## La2RuNi3Ge4 [P-4m2, #115]
ML-r²SCAN results
states at Fermi level: 0.42 per eV per atom

## Co3Au [Pm-3m]
ML-r2SCAN+rVV10 results
states at Fermi level: 0.7 per eV per atom

## La4NiMn8 [Pmm2, #25]
ML-r²SCAN results
states at Fermi level: 0.8 per eV per atom

## ordered Ca4Sb2.5P0.5 [I-4, #82]
ML-r2SCAN+rVV10 results
states at Fermi level: 0.7 per eV per atom

## BaScSb2 [I4/mmm, #139]
ML-r2SCAN+rVV10 results
states at Fermi level: 0.25 per eV per atom

## Mn3Cu11 [Cmmm]
ML-r²SCAN results
states at Fermi level: 0.36 per eV per atom

## MnTa2NbS6 [P-1, #2]
ML-r²SCAN results
states at Fermi level: 0.25 per eV per atom

## Nb6AlBi [Pm-3]
ML-r2SCAN+rVV10 results
states at Fermi level: 1.4 per eV per atom